Estimated by a model fitted to DFT

When Sc on In's site next to interstitial Li in bixbyite In2O3 is calculated with estimated HSE06, the binding energy for Sc_In(0) + Li_i(+1) → Sc_In–Li_i(+1) is 0.1 eV.
When a nearest-neighbor pair of a W_Al substitution and a K_Al substitution in wurtzite AlN (P63mc) is calculated with estimated HSE06 (remark: shallow levels aren't counted), the transition level above valence band (-1/-2) is 4.87 eV.
When the 1NN complex of substitutional Ta on the Ga site with the La-on-Ga substitution in zinc-blende GaAs is calculated with ML-predicted HSE06, the binding energy of the complex formed via La_Ga(0) + Ta_Ga(+2) → La_Ga–Ta_Ga(+2) is 0.11 eV.
We ran ML-HSE06 on a Li_Hf substitution paired with an O atom at an interstitial site in HfO2 (Pca21) (remark: shallow levels aren't counted) and found that its +1/0 thermodynamic level (from VBM) is 1.2 eV.
When C in interstitial configuration, q = 0 in HfSiO4 (I41/amd) (zircon-type) is calculated with ML-predicted r2SCAN, the migration barrier is 1.52 eV.
When a boron atom occupying a gallium site paired with a manganese interstitial in β-Ga2O3 is calculated with ML-HSE06, the pair binding energy at total charge +2 is 0.86 eV.
We ran ML-predicted HSE06 on Si on Sn's site next to interstitial F in rutile SnO2 and found that its neutral complex dissociation energy is 0.76 eV.
We ran surrogate HSE06 on a single S atom replacing N as a nearest neighbour of one La atom in place of a host B atom in c-BN and found that its binding energy for all-neutral constituents is 0.09 eV.
We ran estimated HSE06 on Se substituting for Si directly beside Ga at a site normally held by Si in SiGe, ordered as zinc blende (the real alloy is random) and found that its binding energy (positive if they attract) (Fermi level at mid-gap) is 0.53 eV.
When vacancy-assisted Ti on Si sites (with V_Si) in NiSi2 (Fm-3m) (fluorite-type) is calculated with estimated r2SCAN, the activation energy for migration is 1.87 eV.
We ran surrogate HSE06 on the nearest-neighbour pair of substitutional Y on the Si site and an empty Si lattice site in α-quartz SiO2 (P3221) and found that its pair binding energy at total charge -3 is 0.98 eV.
When a complex of carbon at a lanthanum site and a silicon atom occupying a lanthanum site in hexagonal La2O3 is calculated with estimated HSE06, the binding energy (positive if they attract) (C_La(+4) + Si_La(+1) → C_La–Si_La(+5)) is 0.71 eV.